NaPSeS2 (Immm), (110) surface by ML-r2SCAN+rVV10 -> ionisation energy 5.8 eV
monoclinic Mg2CZrN4 (P2/m) by ML-HSE06 -> estimated bandgap 2.6 eV
V2C contact on AlGaN2(10-10) by ML-r2SCAN with HSE06 band edges (remark: this method failed a lab check) -> barrier height Φ_Bn 1.5 eV
Rh(111)/ML Bi2Te3 by ML-r2SCAN+rVV10 with HSE06 band edges (remark: this method failed a lab check) -> barrier height Φ_Bn -0.6 eV
monolayer ZrNCl on Cd(10-10) by ML-r2SCAN+rVV10 -> rigid work of separation 0.3 J m-2
cubic AlY3N (Pm-3m) by ML-r2SCAN (remark: without LO-TO splitting) -> highest-frequency Γ mode without LO–TO splitting 432 cm⁻¹
Hf3N4 (Fd-3m) by ML-r2SCAN (remark: without LO-TO splitting) -> highest-frequency Γ mode without LO–TO splitting 772 cm⁻¹
InxAl1−xP (x = 0.75)/GaAs1−xPx (x = 0.4375) heterojunction on a (001) CdTe substrate by ML-HSE06 + SOC (remark: this method failed a lab check) -> conduction band discontinuity ΔE_c (positive if higher in GaAs0.5625P0.4375) -0.4 eV
a-LaHfON (28.3 at.% La, 12.7 at.% Hf, 41.3 at.% O and 17.7 at.% N) by ML-r2SCAN with HSE06's shift (remark: a learned potential made the glass; this method failed a lab check) -> estimated E_Tauc 3.3 eV
cubic Sr2NF (Fd-3m), selenium replacing fluorine by ML-r2SCAN with HSE06 band edges (remark: further charges may be stable) -> E(−/0) - E_VBM 0.7 eV
tetragonal SnZnCuAgS4 (I-4), ruthenium replacing copper by ML-r2SCAN+rVV10 with HSE06 band edges (remark: further charges may be stable) -> E(0/+) - E_VBM 0.8 eV
monoclinic C11H10N2O3 (P2_1/m), nitrogen-on-hydrogen antisite by ML-r2SCAN with HSE06 band edges (remark: further charges may be stable) -> E(0/+) - E_VBM 0.4 eV